{"formula": "Br6 Li2 Na1 Sb1", "sg": "P-1, no. 2", "xc": "ML-r²SCAN+rVV10", "effective hole mass [mₑ]": 2.6}
{"formula": "F5 Ga1 Mg1", "sg": "P212121, no. 19", "xc": "ML-r2SCAN meta-GGA", "effective hole mass [mₑ]": 19}
{"formula": "Al1 Cu1 Se3 Si1", "sg": "F-43m, no. 216", "xc": "ML-r2SCAN meta-GGA", "effective hole mass [mₑ]": 0.8}
{"formula": "Zr(SeO3)2", "sg": "P21/c", "xc": "ML-r2SCAN meta-GGA", "effective hole mass [mₑ]": 3.1}
{"formula": "Ti2NbAg2BiO9", "sg": "P-1", "xc": "ML-r²SCAN+U", "effective hole mass [mₑ]": 4}
{"formula": "Be1 K2 Se4 Si1", "sg": "P-1, no. 2", "xc": "ML-r²SCAN, averaged at 300 K, over all directions", "direction-averaged hole mass [mₑ]": 1.4}
{"formula": "Br2 N2 Ti1 Zr1", "sg": "P-1, no. 2", "xc": "ML-r²SCAN+rVV10", "effective hole mass [mₑ]": 0.9}
{"formula": "Ba2GdSbO6", "sg": "R-3", "xc": "ML-r2SCAN meta-GGA", "effective hole mass [mₑ]": 2.4}
{"formula": "Ba1 Mg2 O9 Si3", "sg": "P-1, no. 2", "xc": "ML-r2SCAN meta-GGA", "effective hole mass [mₑ]": 7}
{"formula": "C2H6InF4N5", "sg": "Fdd2, no. 43", "xc": "ML-r²SCAN+rVV10", "effective hole mass [mₑ]": 7}
{"formula": "F1 O1 Y1", "sg": "Pbcm, no. 57", "xc": "ML-r2SCAN meta-GGA", "effective hole mass [mₑ]": 1.9}
{"formula": "Br5 Cs2 F1 Ge1", "sg": "I4mm, no. 107", "xc": "ML-r²SCAN+rVV10", "effective hole mass [mₑ]": 1.4}
{"formula": "TlY(SeO4)2", "sg": "P-3", "xc": "ML-r2SCAN meta-GGA", "effective hole mass [mₑ]": 6}
{"formula": "Na2 O2 Sn1", "sg": "Immm, no. 71", "xc": "ML-r2SCAN meta-GGA", "effective hole mass [mₑ]": 1.2}
{"formula": "Co2 La1 Sb2 Ta1", "sg": "Pmn21, no. 31", "xc": "ML-r2SCAN meta-GGA", "effective hole mass [mₑ]": 1.6}
{"formula": "La2 Ra2 S4 Sc2 Te7", "sg": "P1, no. 1", "xc": "ML-r²SCAN+rVV10", "effective hole mass [mₑ]": 0.6}
{"formula": "LaEr(BO3)2", "sg": "Pma2", "xc": "ML-r2SCAN meta-GGA", "effective hole mass [mₑ]": 2.4}
{"formula": "Bi1 Br6 In2 Rb1", "sg": "C2221, no. 20", "xc": "ML-r²SCAN+rVV10", "effective hole mass [mₑ]": 2.1}
{"formula": "Au1 Na5 O2 Se1", "sg": "P4/mmm, no. 123", "xc": "ML-r2SCAN meta-GGA", "effective hole mass [mₑ]": 3.2}
{"formula": "Be3Al2Si6O18 beryl", "xc": "ML-r²SCAN+rVV10, averaged at 300 K", "direction-averaged hole mass [mₑ]": 2.9}
{"formula": "Cl24 Cs3 K1 Na8 Sb4", "sg": "P-1, no. 2", "xc": "ML-r²SCAN+rVV10", "effective hole mass [mₑ]": 8}
{"formula": "C6H4CsNO3", "sg": "P21/c, no. 14", "xc": "ML-r²SCAN+rVV10", "effective hole mass [mₑ]": 12}
{"formula": "F5 Nb1", "sg": "I4/m, no. 87", "xc": "ML-r²SCAN+rVV10", "effective hole mass [mₑ]": 14}
{"formula": "Rb2BeH4", "sg": "Pbam", "xc": "ML-r2SCAN meta-GGA", "effective hole mass [mₑ]": 2.4}
{"formula": "In1 Mn2 O4", "sg": "P-1, no. 2", "xc": "ML-r²SCAN+U", "effective hole mass [mₑ]": 4}
{"formula": "Cs2 S6 Sc2 U1", "sg": "C2/m, no. 12", "xc": "ML-r²SCAN+rVV10", "effective hole mass [mₑ]": 21}
{"formula": "Ag2 F6 Na1 Sc1", "sg": "R-3, no. 148", "xc": "ML-r2SCAN meta-GGA", "effective hole mass [mₑ]": 18}
{"formula": "Ir1 Na9 Nb2 O18 Tc2 V4", "sg": "Pbam, no. 55", "xc": "ML-r²SCAN+U", "effective hole mass [mₑ]": 5}
{"formula": "F6 Hf1 Pd1", "sg": "R-3, no. 148", "xc": "ML-r²SCAN+rVV10", "effective hole mass [mₑ]": 17}
{"formula": "Br6 Pb4 Te1", "sg": "Cm, no. 8", "xc": "ML-r²SCAN+rVV10", "effective hole mass [mₑ]": 1.3}
{"formula": "Br1 Cl5 K1 Rb1 V1", "sg": "Imm2, no. 44", "xc": "ML-r²SCAN+U+rVV10", "effective hole mass [mₑ]": 3.0}
{"formula": "AgCu2WO6", "sg": "P1", "xc": "ML-r2SCAN meta-GGA", "effective hole mass [mₑ]": 4}